# ML estimates for real and hypothetical materials

crystal	symmetry	theory	νd
BaMgTe2	I-42d, no. 122	ML-r2SCAN+rVV10 shifted to the HSE06 gap	9.6
Rb2LiYbCl6	Fm-3m, no. 225	ML-r2SCAN+rVV10 shifted to the HSE06 gap	33.8
Fr2ZrBr2Cl4	C2/m	ML-r2SCAN+rVV10 shifted to the HSE06 gap	25.6
N10H8O2	P21	ML-r2SCAN+rVV10 shifted to the HSE06 gap	35.0
Tl3NpBr6	P21/c, no. 14	ML-r2SCAN+rVV10 shifted to the HSE06 gap	24.1
Co2(SeO3)F2	Pnma, no. 62	ML-r2SCAN shifted to the HSE06 gap	40.0
TlAcMo2O8	R3m, no. 160	ML-r2SCAN shifted to the HSE06 gap	25.7
Cs2SbWO4(LaO4)	Ibca, no. 73	ML-r2SCAN shifted to the HSE06 gap	38.3
Mg2InO3Br	P4/nmm, no. 129	ML-r2SCAN+rVV10 shifted to the HSE06 gap	32.2
PtPb(NH3)4Cl6	Cmce, no. 64	ML-r2SCAN+rVV10 shifted to the HSE06 gap	16.8
ZnFeF3	Pm-3m, no. 221	ML-r2SCAN shifted to the HSE06 gap	33.8
Sr(NH3)2I2	C2/m, no. 12	ML-r2SCAN shifted to the HSE06 gap + SOC	28.2